Machine-learning estimates for real and hypothetical materials (not first-principles results):

With ML-r2SCAN+rVV10 with HSE06 band edges, we obtain for a K(100) [Im-3m]/AgCl(100) [Fm-3m] Schottky contact (remark: this method failed a lab check) a φ_Bn of 0.06 eV.
With ML-r2SCAN+rVV10 with HSE06 band edges, we obtain for a Nb5Te4(110) [I4/m]/SiO2(110) [I-42d] Schottky contact (remark: this method failed a lab check) a φ_Bn of 2.79 eV.
Calculations on a CrB(111) [Cmcm]/GaAs(110) [F-43m] Schottky contact with ML-r2SCAN+rVV10 with HSE06 band edges (remark: this method failed a lab check) yield a φ_Bn of 0.34 eV.
With ML-r2SCAN+rVV10 with HSE06 band edges, we obtain for a CuAu3(100) [Pm-3m]/WS2(0001) [P6_3/mmc] Schottky contact (remark: this method failed a lab check) a φ_Bn of 0.60 eV.